# Output of a DFT surrogate for known or invented materials

ML-r2SCAN predicts that MoCr5Si2 (space group P-4m2, #115) has a bulk modulus B_0 of 215 GPa. ML-r2SCAN+U+rVV10 predicts that LiMoSiO4 (space group Pnma, #62) has a bulk modulus B_0 of 124 GPa. ML-r2SCAN gives Ge3AlO (space group Cmcm, #63) a bulk modulus B_0 of 82 GPa. ML-r2SCAN gives YZn(PO4)(SeO4) (space group I-4m2, #119) a bulk modulus B_0 of 125 GPa.